Output of a DFT surrogate for known or invented materials (not calculations).

ML-r2SCAN gives amorphous Si<sub>0.55</sub>Sr<sub>0.36</sub>Ti<sub>0.06</sub>Ta<sub>0.03</sub>O<sub>x</sub> (remark: a learned potential made the glass) a ΔE<sub>form</sub> of -3.1 eV atom⁻¹.
ML-r2SCAN gives amorphous Sr<sub>0.7</sub>Si<sub>0.3</sub>O<sub>x</sub> (remark: a learned potential made the glass) a ΔE<sub>form</sub> of -3.1 eV atom⁻¹.
ML-r²SCAN+D3 predicts that amorphous arsenic-tellurium (80 at.% As and 20 at.% Te) (remark: a learned potential made the glass) has a ΔE<sub>form</sub> of 0.1 eV atom⁻¹.
ML-r²SCAN+D3 gives amorphous As–Sb–Te–S (26 at.% As, 11 at.% Sb, 43 at.% Te and 20 at.% S) (remark: a learned potential made the glass) a ΔE<sub>form</sub> of 0.0 eV atom⁻¹.
ML-r2SCAN predicts that amorphous Y-Si-Sr-O-N (cation ratio Y:Si:Sr = 51:42:7, N/(N+O) = 0.05) (remark: a learned potential made the glass) has a ΔE<sub>form</sub> of -3.3 eV atom⁻¹.
ML-r²SCAN+D3 gives amorphous Ga–Sb–Te–Se–S (28 at.% Ga, 17 at.% Sb, 4 at.% Te, 11 at.% Se and 40 at.% S) (remark: a learned potential made the glass) a ΔE<sub>form</sub> of -0.5 eV atom⁻¹.
ML-r2SCAN gives amorphous Ge<sub>0.72</sub>Al<sub>0.28</sub>O<sub>x</sub> (remark: a learned potential made the glass) a ΔE<sub>form</sub> of -2.4 eV atom⁻¹.
ML-r²SCAN+D3 gives amorphous Ga–Ge–Te–S (19 at.% Ga, 14 at.% Ge, 43 at.% Te and 24 at.% S) (remark: a learned potential made the glass) a ΔE<sub>form</sub> of -0.3 eV atom⁻¹.
ML-r2SCAN gives amorphous SiAlO<sub>x</sub> (Si:Al = 96:4) (remark: a learned potential made the glass) a ΔE<sub>form</sub> of -2.9 eV atom⁻¹.
ML-r²SCAN+D3 predicts that amorphous Ga–Sb–S (14 at.% Ga, 23 at.% Sb and 63 at.% S) (remark: a learned potential made the glass) has a ΔE<sub>form</sub> of -0.3 eV atom⁻¹.
ML-r2SCAN gives amorphous Al<sub>0.41</sub>Mg<sub>0.29</sub>Si<sub>0.21</sub>Y<sub>0.09</sub>O<sub>x</sub> (remark: a learned potential made the glass) a ΔE<sub>form</sub> of -3.1 eV atom⁻¹.
ML-r²SCAN+D3 predicts that amorphous As–Sb–S (21 at.% As, 5 at.% Sb and 74 at.% S) (remark: a learned potential made the glass) has a ΔE<sub>form</sub> of 0.0 eV atom⁻¹.
ML-r²SCAN+D3 predicts that amorphous Ga–Ge–Se (54 at.% Ga, 28 at.% Ge and 18 at.% Se) (remark: a learned potential made the glass) has a ΔE<sub>form</sub> of -0.3 eV atom⁻¹.
ML-r²SCAN+D3 gives amorphous Ge–Si–Se (12 at.% Ge, 15 at.% Si and 73 at.% Se) (remark: a learned potential made the glass) a ΔE<sub>form</sub> of -0.2 eV atom⁻¹.
ML-r2SCAN predicts that amorphous Y<sub>0.54</sub>Ta<sub>0.31</sub>Si<sub>0.15</sub>O<sub>x</sub> (remark: a learned potential made the glass) has a ΔE<sub>form</sub> of -3.4 eV atom⁻¹.
ML-r2SCAN predicts that amorphous Al<sub>0.64</sub>Si<sub>0.23</sub>Y<sub>0.13</sub>O<sub>x</sub> (remark: a learned potential made the glass) has a ΔE<sub>form</sub> of -3.2 eV atom⁻¹.
ML-r2SCAN predicts that amorphous Y<sub>0.54</sub>Ga<sub>0.31</sub>Si<sub>0.15</sub>O<sub>x</sub> (remark: a learned potential made the glass) has a ΔE<sub>form</sub> of -3.2 eV atom⁻¹.
ML-r²SCAN+D3 gives amorphous Ge25As28S47 (remark: a learned potential made the glass) a ΔE<sub>form</sub> of -0.1 eV atom⁻¹.
ML-r²SCAN+D3 gives amorphous Ga–Ge–S (13 at.% Ga, 40 at.% Ge and 47 at.% S) (remark: a learned potential made the glass) a ΔE<sub>form</sub> of -0.3 eV atom⁻¹.
ML-r2SCAN gives amorphous Si53Y38Ti9 oxynitride with 16% N (remark: a learned potential made the glass) a ΔE<sub>form</sub> of -3.0 eV atom⁻¹.
ML-r²SCAN+D3 gives amorphous Ga–Ge–Si–Se–S (16 at.% Ga, 4 at.% Ge, 15 at.% Si, 11 at.% Se and 54 at.% S) (remark: a learned potential made the glass) a ΔE<sub>form</sub> of -0.5 eV atom⁻¹.
ML-r2SCAN predicts that amorphous Al47Si31La22 oxide (remark: a learned potential made the glass) has a ΔE<sub>form</sub> of -3.2 eV atom⁻¹.
ML-r²SCAN+D3 gives amorphous As31Sb19Se50 (remark: a learned potential made the glass) a ΔE<sub>form</sub> of -0.1 eV atom⁻¹.
ML-r2SCAN predicts that amorphous Ta-Si-Y-Sc-O-N (cation ratio Ta:Si:Y:Sc = 33:33:21:13, N/(N+O) = 0.4) (remark: a learned potential made the glass) has a ΔE<sub>form</sub> of -2.4 eV atom⁻¹.